# Output of a DFT surrogate (not simulated directly)

compound & theory & n-type Schottky barrier [eV] \\
\hline
Cu(001)/Zr-ended SrZrO₃(101) (orthorhombic perovskite structure) interface & ML-r²SCAN+rVV10 with HSE06 band edges & 1.90 \\
AgMg(110) on KBr(001) (rock salt structure) & ML-r²SCAN+rVV10 with HSE06 band edges & 1.99 \\
CuAu(101)/MgGa₂O₄(001) (spinel structure) interface & ML-r²SCAN+rVV10 with HSE06 band edges & 1.86 \\
Co(0001) on HfGeO4(112) (scheelite structure) & ML-r²SCAN+rVV10 with HSE06 band edges & 2.81 \\
Ag(111) on MgAl2O4(001) (spinel structure) & ML-r²SCAN+rVV10 with HSE06 band edges & 3.26 \\
Re(0001) on Ti-ended PbTiO3(100) (tetragonal perovskite structure) & ML-r²SCAN+rVV10 with HSE06 band edges & 0.62 \\
CuAu(101)/CaSnO₃(001) (orthorhombic perovskite structure) interface & ML-r²SCAN+rVV10 with HSE06 band edges & 1.07 \\
Sb(0001) on LiCl(110) (rock salt structure) & ML-r²SCAN+rVV10 with HSE06 band edges & 4.32 \\
CoAl(110)/Sn-ended SrSnO₃(010) (orthorhombic perovskite structure) interface & ML-r²SCAN+rVV10 with HSE06 band edges & 0.57 \\
Cu(111)/LiCl(001) (rock salt structure) interface & ML-r²SCAN+rVV10 with HSE06 band edges & 4.09 \\
CuAu(101)/NaTaO₃(001) (orthorhombic perovskite structure) interface & ML-r²SCAN+rVV10 with HSE06 band edges & 0.45 \\
Sc(0001) on PbO(001) (litharge structure) & ML-r²SCAN+rVV10 with HSE06 band edges & 0.30 \\
V(110)/Ga₂O₃(0001) (corundum structure) interface & ML-r²SCAN+rVV10 with HSE06 band edges & 0.53 \\
Ir(001)/La₂SiO₅(1̄01) (X1 oxyorthosilicate structure) interface & ML-r²SCAN+rVV10 with HSE06 band edges & 3.43 \\
Ta(110) on CaSnO3(001) (orthorhombic perovskite structure) & ML-r²SCAN+rVV10 with HSE06 band edges & 0.15 \\
Cr(110)/SrO-ended SrTiO₃(001) (cubic perovskite structure) interface & ML-r²SCAN+rVV10 with HSE06 band edges & 0.27 \\
Cd(0001)/SrF₂(111) (fluorite structure) interface & ML-r²SCAN+rVV10 with HSE06 band edges & 3.25 \\
RuAl(110)/Ta₂O₅(110) (B-type pentoxide structure) interface & ML-r²SCAN+rVV10 with HSE06 band edges & 1.63 \\
Ir(001) on MgF2(100) (rutile structure) & ML-r²SCAN+rVV10 with HSE06 band edges & 3.59 \\
Os(0001)/MgGa₂O₄(001) (spinel structure) interface & ML-r²SCAN+rVV10 with HSE06 band edges & 1.78 \\
Mg(0001)/ScPO₄(100) (zircon structure) interface & ML-r²SCAN+rVV10 with HSE06 band edges & 1.31 \\
Y(0001)/LiF(110) (rock salt structure) interface & ML-r²SCAN+rVV10 with HSE06 band edges & 4.11 \\
Os(0001)/Si₂N₂O(010) (sinoite structure) interface & ML-r²SCAN+rVV10 with HSE06 band edges & 4.31 \\
RuAl(110)/K-ended KMgF₃(001) (cubic perovskite structure) interface & ML-r²SCAN+rVV10 with HSE06 band edges & 4.90 \\
Rh(001)/Al₂SiO₅(101) (andalusite structure) interface & ML-r²SCAN+rVV10 with HSE06 band edges & 3.24 \\
Cu(001)/Ta₃N₅(110) (pseudobrookite structure) interface & ML-r²SCAN+rVV10 with HSE06 band edges & 0.36 \\
TiN(001)/CaMoO₄(001) (scheelite structure) interface & ML-r²SCAN+rVV10 with HSE06 band edges & 0.34 \\
Tl(0001)/SnO₂(100) (rutile structure) interface & ML-r²SCAN+rVV10 with HSE06 band edges & -0.70 \\
TiAl(101) on YF3(111) (β-YF3 structure) & ML-r²SCAN+rVV10 with HSE06 band edges & 3.29 \\
Ir(111) on YPO4(100) (zircon structure) & ML-r²SCAN+rVV10 with HSE06 band edges & 4.24 \\
Sn(100)/BaSO₄(100) (baryte structure) interface & ML-r²SCAN+rVV10 with HSE06 band edges & 3.23 \\
Pt₃Sn(111)/C(111) (diamond structure) interface & ML-r²SCAN+rVV10 with HSE06 band edges & 3.93 \\